LiP4N7 (010) surface (#31), from the bulk band edges; ML-hybrid DFT (HSE06); E_vac − E_VBM 7.43 eV
Ca2H3Cl (10-10) surface (#164), from the bulk band edges; ML-hybrid DFT (HSE06); E_vac − E_VBM 4.32 eV
FeO (100) surface (#225), from the bulk band edges; ML-hybrid DFT (HSE06); E_vac − E_VBM 4.28 eV
CoMnO4 (Pmc21), (011) surface, from the bulk band edges; ML-r2SCAN+U; E_vac − E_VBM 7.73 eV
Ba2ZnB6O12 (R-3), (01-15) surface, from the bulk band edges; ML-DFT (r2SCAN); E_vac − E_VBM 6.78 eV
AlP (100) surface (#216), from the bulk band edges; ML-hybrid DFT (HSE06); E_vac − E_VBM 5.99 eV
TlEuMo2O8 (110) surface (#126), from the bulk band edges; ML-hybrid DFT (HSE06); E_vac − E_VBM 8.04 eV
AgSnO(PO4) (#15), (100) surface plane, from the bulk band edges; ML-hybrid DFT (HSE06); E_vac − E_VBM 7.10 eV
ordered Sn0.25Si0.75O2 (21-30) surface (#154), from the bulk band edges; ML-hybrid DFT (HSE06); E_vac − E_VBM 9.20 eV
Cs2KC6N9 (10-10) surface (#176), from the bulk band edges; ML-DFT (r2SCAN); E_vac − E_VBM 5.80 eV
AgCrO2 (210) surface (#33), from the bulk band edges; ML-hybrid DFT (HSE06); E_vac − E_VBM 6.03 eV
GaAs (111) surface (#5), from the bulk band edges; ML-r2SCAN+rVV10; E_vac − E_VBM 5.03 eV